- AlFe3(10-10) slab [No. 194]: an ML model of the study of adsorption in HSE06+D4 (starting from r²SCAN's structures) E_ads of H2O (HSE06+D4) -0.60 eV
- SiV3(1 0 0) slab [No. 223]: ML-RPBE hydrogen adsorption energy calculated with the RPBE functional -0.91 eV
- Be2Ru(0 0 1) slab [No. 139]: ML-r2SCAN r2SCAN-calculated hydrogen adsorption energy ΔE_H -0.58 eV
- Ir3NiS3(0001) slab [No. 148]: an ML model of the study of adsorption in HSE06 (starting from r²SCAN's structures) HSE06 adsorption energy of S -0.73 eV
- Ge2IrNiTa(0 0 1) slab [No. 129]: ML-RPBE nitrogen adsorption energy calculated with the RPBE functional 0.55 eV
- SrGa2Si2 [P-3m1], (10-11) surface: ML-r2SCAN r2SCAN-calculated fluorine adsorption energy ΔE_F -1.71 eV
- Nb5Pt3(11-22) slab [No. 193]: ML-RPBE hydrogen adsorption energy calculated with the RPBE functional -0.80 eV
- Ir15Os3Zn14(0 0 1) slab [No. 1]: ML-r2SCAN r2SCAN-calculated sulfur adsorption energy ΔE_S -1.78 eV
- La2O7Ti2(3 3 1) slab [No. 227]: ML-RPBE RPBE adsorption energy of OOH 3.96 eV
- SiTi3(1 0 0) slab [No. 12]: ML-RPBE hydrogen adsorption energy calculated with the RPBE functional -1.09 eV
- MgN2Si(0 0 1) slab [No. 64]: an ML model of the study of adsorption in HSE06 (starting from r²SCAN's structures) HSE06 adsorption energy of O 0.88 eV
- Zr3Pd2In [P4/mmm], (210) surface: an ML model of the study of adsorption in HSE06+D4 (starting from r²SCAN's structures) adsorption energy of hydrogen from HSE06 with the D4 dispersion correction -1.04 eV
- ScFe2Ge [I4/mmm], (001) surface: ML-r2SCAN DFT-r2SCAN H2O adsorption energy -0.80 eV
- C2GaNb4(1 3 0) slab [No. 63]: ML-RPBE nitrogen adsorption energy calculated with the RPBE functional -1.88 eV
- Ag5Al(0 1 0) slab [No. 65]: an ML model of the study of adsorption in HSE06 (starting from r²SCAN's structures) HSE06 adsorption energy of H 0.20 eV
- Sc6Hf2N7 [P3m1], (11-20) surface: ML-BEEF-vdW, on RPBE's structures BEEF-vdW sulfur adsorption energy E_ads -3.38 eV
- BaCdRh(1 1 0) slab [No. 62]: ML-RPBE nitrogen adsorption energy calculated with the RPBE functional 0.26 eV
- As2BiCeHf2O(0 1 0) slab [No. 8]: ML-r2SCAN r2SCAN-calculated chlorine adsorption energy ΔE_Cl -2.79 eV
- GeHfZr(10-14) slab [No. 166]: ML-RPBE RPBE adsorption energy of OH -2.28 eV
- Mg4N7Re6Ta(1 0 0) slab [No. 87]: ML-BEEF-vdW, on RPBE's structures BEEF-vdW oxygen adsorption energy E_ads -1.37 eV
- RuScTa2(0 1 3) slab [No. 71]: ML-r2SCAN r2SCAN-calculated hydrogen adsorption energy ΔE_H -1.13 eV
- C6Ge3S6Ta12Tl(0001) slab [No. 189]: ML-r2SCAN r2SCAN-calculated nitrogen adsorption energy ΔE_N 1.92 eV
- NbNi20Sn2B6 [Fm-3m], (111) surface: ML-RPBE hydrogen adsorption energy calculated with the RPBE functional -0.48 eV
- TaNi12Ti3 [P4/mmm], (114) surface: ML-RPBE hydrogen adsorption energy calculated with the RPBE functional -0.71 eV
- Ga2PtSc3(1 0 2) slab [No. 123]: ML-RPBE hydrogen adsorption energy calculated with the RPBE functional -0.65 eV
- Al4Cu3La(2 0 1) slab [No. 123]: ML-BEEF-vdW, on RPBE's structures BEEF-vdW hydrogen adsorption energy E_ads -0.38 eV
- Be9Mg2Ta(0 0 1) slab [No. 123]: ML-RPBE RPBE adsorption energy of CH3 0.45 eV
- CGe2Li3WY(1 1 -3) slab [No. 12]: ML-RPBE oxygen adsorption energy calculated with the RPBE functional -1.48 eV
- Ge4Ir4Sc(1 0 4) slab [No. 116]: ML-r2SCAN r2SCAN-calculated hydrogen adsorption energy ΔE_H -0.70 eV
- CsI [Fm-3m], (110) surface: ML-RPBE hydrogen adsorption energy calculated with the RPBE functional 1.84 eV
- Mn2Co7Al3 [P-1], (010) surface: ML-RPBE nitrogen adsorption energy calculated with the RPBE functional -0.83 eV
- Au3Sb6Ti3V(11-22) slab [No. 187]: ML-r2SCAN r2SCAN-calculated oxygen adsorption energy ΔE_O -1.40 eV